# A fitted model's guesses for materials that may not exist

## amorphous Si70Al16Y10Ti4 oxynitride with 36% N
ML-DFT (r2SCAN) results
remark: a learned potential made the glass
formation energy per atom (ΔE_f): -2.30 eV per atom

## amorphous As22Ge8Si4Se66
ML-r²SCAN+D3 results
remark: a learned potential made the glass
formation energy per atom (ΔE_f): -0.10 eV per atom

## amorphous Ge27Si7Se66
ML-r²SCAN+D3 results
remark: a learned potential made the glass
formation energy per atom (ΔE_f): -0.22 eV per atom

## amorphous 36.4Sc2O3–28.9Y2O3–34.7SiO2 (mol%)
ML-DFT (r2SCAN) results
remark: a learned potential made the glass
formation energy per atom (ΔE_f): -3.47 eV per atom

## amorphous Ge26Te43Se31
ML-r²SCAN+D3 results
remark: a learned potential made the glass
formation energy per atom (ΔE_f): -0.03 eV per atom

## amorphous Si78Sc22 oxynitride with 28% N
ML-DFT (r2SCAN) results
remark: a learned potential made the glass
formation energy per atom (ΔE_f): -2.47 eV per atom

## amorphous Y52Si28Mg20 oxide
ML-DFT (r2SCAN) results
remark: a learned potential made the glass
formation energy per atom (ΔE_f): -3.40 eV per atom

## amorphous Sb13Te87
ML-r²SCAN+D3 results
remark: a learned potential made the glass
formation energy per atom (ΔE_f): 0.08 eV per atom

## amorphous Sr58Si33Sc9 oxynitride with 20% N
ML-DFT (r2SCAN) results
remark: a learned potential made the glass
formation energy per atom (ΔE_f): -2.77 eV per atom

## amorphous Ge28Sb13Ga17Se42
ML-r²SCAN+D3 results
remark: a learned potential made the glass
formation energy per atom (ΔE_f): -0.22 eV per atom

## amorphous Si55Y35La10 oxynitride with 33% N
ML-DFT (r2SCAN) results
remark: a learned potential made the glass
formation energy per atom (ΔE_f): -2.67 eV per atom

## amorphous 35.1La2O3–35.1SiO2–29.7MgO (mol%)
ML-DFT (r2SCAN) results
remark: a learned potential made the glass
formation energy per atom (ΔE_f): -3.37 eV per atom

## amorphous 38.1Al2O3–50.7SiO2–11.2Y2O3 (mol%)
ML-DFT (r2SCAN) results
remark: a learned potential made the glass
formation energy per atom (ΔE_f): -3.16 eV per atom

## amorphous Ta40Si27Co17Sc16 oxide
ML-DFT (r2SCAN) results
remark: a learned potential made the glass
formation energy per atom (ΔE_f): -2.94 eV per atom

## amorphous Ag30Se36Te34
ML-r²SCAN+D3 results
remark: a learned potential made the glass
formation energy per atom (ΔE_f): -0.30 eV per atom

## amorphous As30Te40S30
ML-r²SCAN+D3 results
remark: a learned potential made the glass
formation energy per atom (ΔE_f): 0.04 eV per atom

## amorphous Si0.51La0.49O1.17N0.39
ML-DFT (r2SCAN) results
remark: a learned potential made the glass
formation energy per atom (ΔE_f): -2.85 eV per atom

## amorphous Si0.73Ta0.21Sc0.06O1.509N0.377
ML-DFT (r2SCAN) results
remark: a learned potential made the glass
formation energy per atom (ΔE_f): -2.51 eV per atom

## amorphous 93SiO2–4.3La2O3–2.7Y2O3 (mol%)
ML-DFT (r2SCAN) results
remark: a learned potential made the glass
formation energy per atom (ΔE_f): -3.02 eV per atom

## amorphous 70.9SiO2–16.3Ta2O5–12.8MgO (mol%)
ML-DFT (r2SCAN) results
remark: a learned potential made the glass
formation energy per atom (ΔE_f): -2.93 eV per atom

## amorphous Ge30Bi17Si9Se44
ML-r²SCAN+D3 results
remark: a learned potential made the glass
formation energy per atom (ΔE_f): -0.16 eV per atom

## amorphous Ge11Sb4S85
ML-r²SCAN+D3 results
remark: a learned potential made the glass
formation energy per atom (ΔE_f): -0.05 eV per atom

## amorphous Ge41As59
ML-r²SCAN+D3 results
remark: a learned potential made the glass
formation energy per atom (ΔE_f): -0.06 eV per atom

## amorphous 45.6SiO2–22.2La2O3–27.8TiO2–4.4Sc2O3 (mol%)
ML-DFT (r2SCAN) results
remark: a learned potential made the glass
formation energy per atom (ΔE_f): -3.33 eV per atom

## amorphous Si17Sb11Te72
ML-r²SCAN+D3 results
remark: a learned potential made the glass
formation energy per atom (ΔE_f): 0.04 eV per atom

## amorphous Si96Al4 oxide
ML-DFT (r2SCAN) results
remark: a learned potential made the glass
formation energy per atom (ΔE_f): -2.92 eV per atom

## amorphous 83SiO2–12.9Al2O3–4.1Ta2O5 (mol%)
ML-DFT (r2SCAN) results
remark: a learned potential made the glass
formation energy per atom (ΔE_f): -2.94 eV per atom

## amorphous 31.3Al2O3–47.3SiO2–11.5Y2O3–9.9Ta2O5 (mol%)
ML-DFT (r2SCAN) results
remark: a learned potential made the glass
formation energy per atom (ΔE_f): -3.13 eV per atom

## amorphous Ge0.72Sr0.28O1.382N0.225
ML-DFT (r2SCAN) results
remark: a learned potential made the glass
formation energy per atom (ΔE_f): -2.15 eV per atom

## amorphous Ge26Sb8S66
ML-r²SCAN+D3 results
remark: a learned potential made the glass
formation energy per atom (ΔE_f): -0.26 eV per atom

## amorphous Ga0.57Al0.23La0.2O1.369N0.087
ML-DFT (r2SCAN) results
remark: a learned potential made the glass
formation energy per atom (ΔE_f): -2.65 eV per atom

## amorphous Si0.41La0.34Ta0.25O1.103N0.568
ML-DFT (r2SCAN) results
remark: a learned potential made the glass
formation energy per atom (ΔE_f): -2.54 eV per atom